Neural-network predictions for possibly hypothetical materials.

Within ML-r2SCAN+rVV10, the (001) surface of SrYGaS4 (P21/m) (from the bulk band edges) is found to have an electron affinity of 1.6 eV.
Within ML-HSE06, Mg2Ga2Se4S (P-3m1) is found to have a refractive index of 2.4.